Estimated by a model fitted to DFT

film of bcc Na(100) on tetragonal ZnGeAs2(110) | estimated r2SCAN+rVV10 (remark: this method failed a lab check: work of separation) | work of separation W_sep 1.27 J/m2
I41md NbAs(001) on P-3m1 BaMg2Sb2(0001) | estimated r2SCAN+rVV10 (remark: this method failed a lab check: work of separation) | work of separation W_sep 2.05 J/m2
Ibam Ti6Ge5(110) on Fm-3m HfB12(111) | estimated r2SCAN+rVV10 | work of separation W_sep 4.81 J/m2
CuZn(110)/TaN(10−10) (tungsten carbide type) interface | estimated r2SCAN+rVV10 (remark: this method has passed no lab check, and failed one on pairs that react) | work of separation W_sep 1.79 J/m2
I4/m Ba2CaWO6(001) on F-43m CdS(100) | estimated r2SCAN+rVV10 | work of separation W_sep 1.18 J/m2
film of orthorhombic MgGeN2(010) on kesterite Cu2ZnSnS4(100) | estimated r2SCAN+rVV10 | work of separation W_sep 1.11 J/m2
film of orthorhombic W2C(101) on monoclinic Nb2Se(100) | estimated r2SCAN+rVV10 | work of separation W_sep 3.06 J/m2
film of monoclinic Hf2Te(001) on rhombohedral Bi2Se3(0001) | estimated r2SCAN+rVV10 (remark: this method failed a lab check: work of separation) | work of separation W_sep 0.73 J/m2
film of hexagonal Hf(0001) on orthorhombic Nb2B3(111) | estimated r2SCAN+rVV10 | work of separation W_sep 4.19 J/m2
film of monoclinic Pd7Se2(001) on cubic NaCl(100) | estimated r2SCAN+rVV10 (remark: this method failed a lab check: work of separation) | work of separation W_sep 0.54 J/m2
film of rhombohedral Bi(01-12) on C15 LuIr2(100) | estimated r2SCAN+rVV10 | work of separation W_sep 2.26 J/m2
film of cuprite Cu2O(111) on hexagonal Na3Sb(0001) | estimated r2SCAN+rVV10 | work of separation W_sep 1.09 J/m2